README: all listed values are machine-learned estimates of what the stated method would give and should not be cited as calculations or measurements. Some random noise has been added.

What does ML-predicted HSE06 give for the E_bind (neutral pair from neutral constituents, positive if bound) of W on Si's site next to Y on Si's site in diamond cubic Si (Fd-3m)? 2.9 eV.
We consider the Na_{Ge}-F_{i} associate in zinc-blende Si0.5Ge0.5 (No. 216, ordered alloy phase), for which the ML-predicted HSE06 binding energy (positive if they attract) (between neutral defects) is 2.2 eV.
Within ML-predicted HSE06, the binding energy (positive if they attract) (between neutral defects) for a pair made of the Ag interstitial and a La atom occupying a Ge lattice site in zinc-blende GeSi (chemically ordered alloy) comes to 2.5 eV.
In ML-predicted HSE06, the binding energy of the complex (neutral pair from neutral constituents, positive means attraction) associated with a pair made of a substitutional As atom and a substitutional Re atom in diamond-cubic Ge (No. 227) is 1.1 eV.
